Estimates from a network trained on simulations for real and hypothetical materials.

Calculations on NiGe3C4N10 (space group P-1) with ML-r2SCAN shifted to the HSE06 gap yield a c-axis refractive index at 589 nm of 2.12. Calculations on Y2PtAu3Rh4 (space group #115) with ML-r²SCAN yield an elastic constant C11 of 217 GPa. With ML-r²SCAN, we obtain for Zr8RhAs7 (space group #225) a shear wave velocity of 3.02 km/s. Calculations on Ta7Si3 (space group #186) with ML-r²SCAN yield a net magnetization of 0.000 μB per atom.